These notes report only estimates from a machine-learned model of what the named methods would give, not calculations or measurements. Some random noise has been added.

Estimated pair binding energy (energy of the isolated neutral defects minus that of the neutral pair) for a complex of the Re-on-Hf substitution and the S_i defect at nearest-neighbour separation in monoclinic HfO2 (ML-HSE06): about 2.0 eV.
When the Y/Si(111) interface with a substitutional Sn atom (remark: an idealized interface) is treated with ML-r2SCAN, the interfacial segregation energy is about -1.36 eV.
For rock salt-type SrO(110) coated with Ru(0001), with 7.1 atoms of Si per square nanometre at the boundary (remark: not checked against measurements), the work of separation after relaxation expected from ML-r2SCAN is 2.2 J/m2.
ML-HSE06 | Sn on the Zr sublattice next to the Co_Zr substitutional defect in ZrO2 | association energy (energy released on pairing, with all species neutral) | 0.6 eV
Result for a layer of Fe(110) on a substrate of delafossite-type PdCoO2(01-12) with P at a coverage of 0.20 ML sandwiched between them (remark: not checked against measurements), ML-r2SCAN level, relaxed separation energy per unit area: about 1.9 J/m².
